Neural-network predictions for materials that may not exist (not calculations).

With ML-DFT (r2SCAN), we obtain for amorphous Ca77Zn23 oxide (remark: a learned potential made the glass) a static dielectric constant of 13.5. With ML-DFT (r2SCAN), we obtain for amorphous Mo73Y27 oxide (remark: a learned potential made the glass) a static dielectric constant of 13.2. Calculations on boron oxynitride glass (N/(N+O) = 0.21) with ML-DFT (r2SCAN) (remark: a learned potential made the glass) yield a static dielectric constant of 3.95. Calculations on amorphous Mn50Ta33Ti17 oxide with ML-DFT (r2SCAN) (remark: a learned potential made the glass) yield a static dielectric constant of 17.1. With ML-DFT (r2SCAN), we obtain for La0.52Y0.48O1.5 glass (remark: a learned potential made the glass) a static dielectric constant of 22.3. Calculations on Si0.59La0.41O1.79 glass with ML-DFT (r2SCAN) (remark: a learned potential made the glass) yield a static dielectric constant of 11.9. With ML-DFT (r2SCAN), we obtain for hafnium silicon aluminum oxynitride glass (Si/(Hf+Si+Al) = 0.12, Al/(Hf+Si+Al) = 0.1, N/(N+O) = 0.09) (remark: a learned potential made the glass) a static dielectric constant of 16.8. Calculations on silicon aluminum hafnium oxynitride glass (Al/(Si+Al+Hf) = 0.35, Hf/(Si+Al+Hf) = 0.29, N/(N+O) = 0.27) with ML-DFT (r2SCAN) (remark: a learned potential made the glass) yield a static dielectric constant of 10.8. With ML-DFT (r2SCAN), we obtain for As0.37Te0.08Se0.52S0.03 glass (remark: a learned potential made the glass) a static dielectric constant of 12.6. With ML-DFT (r2SCAN), we obtain for zirconium bismuth oxynitride glass (Bi/(Zr+Bi) = 0.48, N/(N+O) = 0.44) (remark: a learned potential made the glass) a static dielectric constant of 29.7. Calculations on In0.42Sn0.35Hf0.23O1.79 glass with ML-DFT (r2SCAN) (remark: a learned potential made the glass) yield a static dielectric constant of 16.3. With ML-DFT (r2SCAN), we obtain for Hf0.92Y0.04Si0.04O1.98 glass (remark: a learned potential made the glass) a static dielectric constant of 18.5.